Estimates, from a fitted model

Table. ML-estimated Young modulus [GPa].
HoB$_{14}$S: 333
Hg$_3$CaGe$_4$O$_{12}$: 117
V2P0.06As0.94C: 293
Al0.8Co6.32W0.704Ta0.176: 254
Ti$_2$B$_8$C$_9$N: 400
SiC$_{1.017}$B$_{0.012}$P$_{0.003}$: 424
B₇FeNi₃O₁₆Zn: 224
cubic V$_2$Tb (Fd$\bar{3}$m): 56
YFeSb: 109
Mg$_{2.99}$Y$_{0.01}$Sb$_{1.25}$Bi$_{0.75}$: 37.9
Sc0.86In1.14Ge2O7 (C2/m): 160
CoB$_4$: 393
ZrAsRh: 214
Al$_6$La$_8$O$_{29}$Sr$_3$Ta$_2$: 196
Pd$_2$LaB$_2$C: 169
Yb$_{0.85}$Y$_{0.15}$: 25.7
Ti$_{0.4}$V$_{0.6}$C: 482
Hf$_{0.3}$Ti$_{0.7}$: 118
WTaLi$_2$Lu$_3$O$_{11}$: 170
Fe$_2$V$_2$SmZr$_2$: 91
Al0.5Pt3.5: 200
cubic Rh$_3$CaC (Pm$\bar{3}$m): 177
Re$_{0.03}$Pt$_{0.97}$: 170
Au$_2$Ru$_3$: 243